Rough figures, taken from calculations and perturbed at random.

The value we adopt for the approximate hybrid DFT (HSE06) (3+/+) defect level below the bottom of the conduction band of a C–Li defect pair (C_O–Liᵢ) in alpha-quartz SiO₂ (remark: the host may rearrange around C_O–Li_i(+3); C_O–Li_i(+3) may not be converged; C_O–Li_i(+1) is lower with its parts further apart) is about 6.5 eV.
This section concerns a Si–Si defect pair (Si_Al–Si_Al) in AlN (remark: at or just beyond a band edge in HSE06), whose (0/2-) defect level below the bottom of the conduction band in approximate PBE0 is about 0.64 eV.
For Li on Zn's site next to a vacancy of Zn in zinc-blende ZnSe (F-43m) (remark: Li_Zn–v_Zn can rearrange into a lower defect), the (-/2-) defect level below the bottom of the conduction band at the approximate hybrid DFT (HSE06) level of theory is about 1.20 eV.
With exchange and correlation described by approximate hybrid DFT (HSE06), the (0/2-) defect level below the bottom of the conduction band for a Mg–Si defect pair (Mg_Hf–Si_Hf) in ordered Hf₀.₅Zr₀.₅O₂ (Pc, chemically ordered alloy) (remark: the host may rearrange around Mg_Hf–Si_Hf(0)) is about 3.55 eV.
Turning to a Zr–F defect pair (Zr_Si–Fᵢ) in alpha-quartz SiO₂ (remark: Zr_Si–F_i can rearrange into a lower defect), the approximate hybrid DFT (HSE06) (0/-) defect level below the bottom of the conduction band amounts to 5.42 eV.
Approximate hybrid DFT (HSE06) (-/2-) defect level below the bottom of the conduction band for an Al–Si defect pair (Al_Y–Si_Y) in bixbyite Y₂O₃ (remark: some electrons of Al_Y–Si_Y(-2) may be the host's own): about 0.8 eV.
For reference, the approximate hybrid DFT (HSE06) donor ionization energy (+/0) for Mg on Sc's site next to a vacancy of O in cubic Sc2O3 (Ia-3) is about 2.3 eV.
As for a vacancy–F defect pair (Vac_Si–Fᵢ) in 4H-SiC (remark: v_Si–F_i can rearrange into a lower defect), the (2-/3-) defect level below the bottom of the conduction band with approximate hybrid DFT (HSE06) comes out at about 0.16 eV.
For a C–La defect pair (C_O–La_Al) in α-Al₂O₃ (remark: the host may rearrange around C_O–La_Al(+2)), we find the approximate hybrid DFT (HSE06) (2+/0) defect level below the bottom of the conduction band to be 3.93 eV.
Next is a Ti–Zn defect pair (Ti_Ga–Zn_Ga) in β-Ga₂O₃, where approximate hybrid DFT (HSE06) puts the donor ionization energy (+/0) at 3.05 eV.
We consider a F–H defect pair (F_O–Hᵢ) in rhombohedral LaAlO₃, for which the approximate hybrid DFT (HSE06) (2+/0) defect level below the bottom of the conduction band is 1.3 eV.
For the (7+/5+) defect level below the bottom of the conduction band of a N–W defect pair (N_O–W_In) in InGaZnO₄ (P2/m, chemically ordered alloy) (remark: N_O–W_In(+7) has rearranged away from the named sites; N_O–W_In(+7) may not be converged; N_O–W_In(+5) is lower with its parts further apart; the host may rearrange around N_O–W_In(+5); N_O–W_In(+5) may not be converged), approximate hybrid DFT (HSE06) yields 2.30 eV.
For a system consisting of a vacancy of Ca next to interstitial F in CaF2 (Fm-3m), the approximate hybrid DFT (HSE06) (-/2-) defect level below the bottom of the conduction band is about 6.70 eV.
For Pt on Si's site next to interstitial F in diamond cubic Si (Fd-3m), the (0/-) defect level below the bottom of the conduction band expected from approximate hybrid DFT (HSE06) is about 0.5 eV.
At the approximate hybrid DFT (HSE06) level, the (2+/+) defect level below the bottom of the conduction band for a Mg vacancy defect (Vac_Mg) in MgO is 6.53 eV.
Q: What is the approximate hybrid DFT (HSE06) (+/2-) defect level below the bottom of the conduction band for an As–P defect pair (As_Te–P_Te) in CdTe (remark: a lower state of As_Te–P_Te(+1) may be missing)? A: 1.1 eV.
As for a Si–Ta defect pair (Si_Hf–Ta_Hf) in monoclinic HfO₂ (remark: some electrons of Si_Hf–Ta_Hf(-2) may be the host's own), the (-/2-) defect level below the bottom of the conduction band with approximate hybrid DFT (HSE06) comes out at about 0.64 eV.
